Machine-learning estimates, not calculations

Within ML-predicted r2SCAN+rVV10, I4/mcm Ta2B(101) on Fm-3m AgCl(110) (remark: this method failed a lab check: work of separation) is found to have a work of separation of 2.49 J/m². Within ML-predicted r2SCAN+rVV10, TaAs₂(201̄) (C2/m) deposited on Au(111) (Fm3̄m) is found to have a work of separation of 1.83 J/m². Within ML-predicted r2SCAN+rVV10, Pn-3m SiC2N4(111) on R-3 CaSnO3(0001) is found to have a work of separation of 1.38 J/m². Pm-3m SrTl(110) on Pm-3m YbPd(111) was studied in ML-predicted r2SCAN+rVV10, where its work of separation equals 1.89 J/m². BaAg₅(101̄0) (P6/mmm) deposited on Si₂CN₄(100) (Aea2) was studied in ML-predicted r2SCAN+rVV10 (remark: this method failed a lab check: work of separation), where its work of separation equals 1.5 J/m². Within ML-predicted r2SCAN+rVV10, Pm-3m HoTl(100) on I4/mcm RbN3(100) (remark: this method failed a lab check: work of separation) is found to have a work of separation of 1.18 J/m². Fe(110) (Im3̄m) deposited on La₄O₄Se₃(110) (Amm2) was studied in ML-predicted r2SCAN+rVV10 (remark: this method failed a lab check: work of separation), where its work of separation equals 1.6 J/m². Cu(110) (Fm3̄m) deposited on YH₂(111) (Fm3̄m) was studied in ML-predicted r2SCAN+rVV10, where its work of separation equals 1.92 J/m². NbSe₃(101̄) (P2₁/m) deposited on ZrO₂(100) (P4₂/nmc) was studied in ML-predicted r2SCAN+rVV10 (remark: this method failed a lab check: work of separation), where its work of separation equals 0.4 J/m². CuSe₂(010) (Pnnm) deposited on PdGa(100) (P2₁3) was studied in ML-predicted r2SCAN+rVV10, where its work of separation equals 0.96 J/m². TmAu(111) (Pm3̄m) deposited on B₁₃C₂(0001) (R3̄m) was studied in ML-predicted r2SCAN+rVV10, where its work of separation equals 3.27 J/m². RuO₂(110) (P4₂/mnm) deposited on TbMg(110) (Pm3̄m) was studied in ML-predicted r2SCAN+rVV10, where its work of separation equals 5.48 J/m². Cu(100) (Fm3̄m) deposited on CrB(111) (Cmcm) was studied in ML-predicted r2SCAN+rVV10, where its work of separation equals 3.71 J/m². Bi(0001) deposited on C54-type TiSi₂(001) was studied in ML-predicted r2SCAN+rVV10 (remark: this method has passed no lab check, and failed one on pairs that react), where its work of separation equals 1.01 J/m². Within ML-predicted r2SCAN+rVV10, V(110) (Im3̄m) deposited on Ar(110) (Fm3̄m) (remark: this method failed a lab check: work of separation) is found to have a work of separation of 0.16 J/m². PtSn₂(110) (Fm3̄m) deposited on Pt₃Ge(112) (I4/mcm) was studied in ML-predicted r2SCAN+rVV10, where its work of separation equals 2.43 J/m². Within ML-predicted r2SCAN+rVV10, Im-3m Mo(110) on P21/c Sr2B2O5(101) (remark: this method failed a lab check: work of separation) is found to have a work of separation of 0.43 J/m². Within ML-predicted r2SCAN+rVV10, Mg(0001) (P6₃/mmc) deposited on HfRu(111) (Pm3̄m) is found to have a work of separation of 3.24 J/m². Fm-3m PbS(100) on P6/mmm Li3N(10-10) was studied in ML-predicted r2SCAN+rVV10, where its work of separation equals 0.89 J/m². Cu₂SnTe₃(010) (Imm2) deposited on W(100) (Pm3̄n) was studied in ML-predicted r2SCAN+rVV10, where its work of separation equals 2.5 J/m². CaAg(001) (Cmcm) deposited on Nb₅Te₄(100) (I4/m) was studied in ML-predicted r2SCAN+rVV10, where its work of separation equals 0.83 J/m². Within ML-predicted r2SCAN+rVV10, NbSe₂(0001) (P6₃/mmc) deposited on WSi₂(101) (I4/mmm) is found to have a work of separation of 1.07 J/m². Within ML-predicted r2SCAN+rVV10, PdHg(101) (P4/mmm) deposited on Zr(101̄1) (P6₃/mmc) is found to have a work of separation of 3.15 J/m². Fe₄N(100) (Pm3̄m) deposited on MoB₂(101̄4) (R3̄m) was studied in ML-predicted r2SCAN+rVV10, where its work of separation equals 4.77 J/m². Im-3m Nb(110) on C2/m NbTe2(10-1) was studied in ML-predicted r2SCAN+rVV10, where its work of separation equals 1.87 J/m². Within ML-predicted r2SCAN+rVV10, Pm-3n Nb3Sn(111) on R-3m PdCoO2(0001) is found to have a work of separation of 5.03 J/m². Cu₃Ge(001) (Pmmn) deposited on Hf(101̄0) (P6₃/mmc) was studied in ML-predicted r2SCAN+rVV10, where its work of separation equals 3.56 J/m². Fm-3m InTe(110) on P42/mnm MgF2(110) was studied in ML-predicted r2SCAN+rVV10 (remark: this method failed a lab check: work of separation), where its work of separation equals 0.37 J/m². Zr(101̄1) (P6₃/mmc) deposited on LaSe(100) (Fm3̄m) was studied in ML-predicted r2SCAN+rVV10, where its work of separation equals 1.77 J/m². Within ML-predicted r2SCAN+rVV10, ZnGeO₃(0001) (R3̄) deposited on Mg₄Nb₂O₉(0001) (P3̄c1) is found to have a work of separation of 2.01 J/m². Within ML-predicted r2SCAN+rVV10, LaCd(100) (Pm3̄m) deposited on Fe₄N(111) (Pm3̄m) is found to have a work of separation of 3 J/m². Ce(111) deposited on PdCoO₂(011̄2) was studied in ML-predicted r2SCAN+rVV10 (remark: this method has passed no lab check, and failed one on pairs that react), where its work of separation equals 3.45 J/m².